Rough figures, taken from calculations and perturbed at random

[approximate HSE06] Hf1 O4 Zr1 in #7, Ga-Al pair (Ga_{Hf}–Al_{Hf}), ordered alloy phase (remark: the host may rearrange around Al_Hf–Ga_Hf(0); the host may rearrange around Al_Hf(+1); the host may rearrange around Ga_Hf(+1)): pairing energy (> 0 is attractive) for Fermi level at the host's own trapped hole's level = 1.36 eV